Output of a DFT surrogate for possibly hypothetical materials.

Cd3Ge2S6Sn (space group P-3m1)
functional: ML-HSE06+D3
predicted electronic band gap: 0.38 eV

AuNSSi(001) surface (space group P2_1)
functional: ML-r2SCAN
ionization potential: 5.79 eV

AsInS4 (space group P2/m)
functional: ML-r2SCAN+rVV10
shear elastic modulus: 20.9 GPa

HgMg2Te3 (space group P2)
functional: ML-r2SCAN
electronic contribution to the dielectric constant from r2SCAN: 6.56

junction between InAs and GaAs on InP(110)
functional: ML-HSE06 with spin–orbit coupling
remark: this method failed a lab check
conduction-band edge of GaAs above that of InAs: 0.12 eV

V(SO4)2 (space group P1)
functional: ML-r2SCAN+U
remark: without LO-TO splitting
highest phonon wavenumber at q = 0 (without LO–TO splitting): 1313 cm-1

CuMg15O16 (space group I4/mmm)
functional: ML-HSE06, on the structure from r2SCAN
ε_inf: 3.06

amorphous Sn0.7Sc0.3O1.13N0.48 on GaN
functional: ML-r2SCAN with hybrid band edges
remark: a learned potential made the glass; this method failed a lab check
conduction band discontinuity (Sn0.7Sc0.3O1.13N0.48 relative to GaN): -0.59 eV

SrPd5 (11-21) on PbSe (111)
functional: ML-r2SCAN+rVV10 with HSE06 band edges
remark: this method failed a lab check
ΦBn: -0.09 eV

ZnGeO3 (space group R-3), interstitial H
functional: ML-r2SCAN with HSE06 band edges
remark: further charges may be stable
(+/0) CTL above the VBM: 4.35 eV

Ba2ZrO4 (001)/BaCeO3 (010)
functional: ML-r2SCAN+rVV10
remark: this method failed a lab check
ideal work of separation: 2.17 J/m²

Cr3Rh5 (space group Amm2)
functional: ML-r2SCAN, from the Fermi surface
direction-averaged plasma frequency: 3.66 eV